Approximate values from a learned model (not calculations).

[ML-r2SCAN] CoSb2 in I4/mcm: bulk elastic modulus = 101 GPa